# Approximate values from a learned model for materials that may not exist (not simulated directly)

Compound & Space group & Functional & Predicted E$_g$^dir [eV] \\
\hline
KCeCu$_2$Cl$_8$ & P$\bar{1}$, triclinic & ML-r²SCAN+U & 0.2 \\
Y$_2$Hg$_3$Ga$_2$S$_2$Cl$_6$ & P$\bar{1}$, triclinic & ML-HSEsol & 1.9 \\
SrMg$_3$Ge$_4$O$_{12}$ & C2, monoclinic & ML-HSE06 & 5.1 \\
CaZr(BO3)2 & R-3 & ML-r²SCAN & 5.3 \\
K3Fe3Si2Se6S3 & Cc & ML-HSE06 & 2.2 \\
CsRb2Cd2Cl7 & I4/mmm & ML-r²SCAN+rVV10 & 3.6 \\
Sr$_2$VF$_6$ & P2$_1$/c, monoclinic & ML-HSE06 & 3.6 \\
H$_2$TiO$_3$ & C2/c, monoclinic & ML-r²SCAN & 3.7 \\
Mg$_4$Ti$_7$N$_{12}$ & C2, monoclinic & ML-HSE06 & 1.6 \\
MgTiN$_2$ & P3, trigonal & ML-r²SCAN & 1.9 \\
RbCo(SO$_4$)$_2$ & P$\bar{1}$, triclinic & ML-HSE06 & 2.6 \\
Tl$_2$PtU$_3$O$_{12}$ & R$\bar{3}$m, rhombohedral & ML-r²SCAN & 1.4 \\